Estimated by a model fitted to DFT

compound & method & work per unit area to separate the interface into two free surfaces [J m-2] \\
\hline
LaCu2 (0001) [P6/mmm] grown on Ru7B3 (0001) [P6_3mc] & ML-r2SCAN+rVV10 & 3.8 \\